Learned estimates of DFT results for real and hypothetical materials.

* PtSb2S4 [Pnma]: ML-r2SCAN and r2SCAN+rVV10 static dielectric constant ε0 35.7
* Pu2Mn5V3Cl24 [C2/m]: ML-r2SCAN+U+rVV10 E_f -1.78 eV per atom